Learned estimates of DFT results for materials that may not exist (not calculations)

Formula  Symmetry  Functional  Result
Sr<sub>2</sub>Pt<sub>3</sub>Sn  No. 166  ML-r²SCAN  elastic constant C<sub>11</sub> 171 GPa
BaZnGe<sub>2</sub>O<sub>6</sub>  No. 15  ML-r²SCAN  maximum ω<sub>LO</sub>(Γ) 886 cm-1
Sr6Ho6Ni3Au3N7  P4/mmm  ML-r²SCAN  elastic constant C<sub>13</sub> 47 GPa
CuSi2  C2/m  ML-r²SCAN  interband imaginary permittivity ε″ at 2 eV 20.5